Surrogate-model predictions

At the surrogate r2SCAN level, the Mn_C-V_C pair in the -1 charge state in 3C-SiC shows an activation energy for migration of 4.8 eV.

At the ML-estimated HSE06 level, the 0 state of interstitial Cu atoms in Al2O3 (space group C2/m) (θ-phase) shows a diffusion barrier of 0.13 eV.

At the estimated HSE06 level, vacancy-assisted La on Cd sites (with V_Cd) in charge state -1 in zinc-blende CdTe shows a migration barrier of 1.47 eV.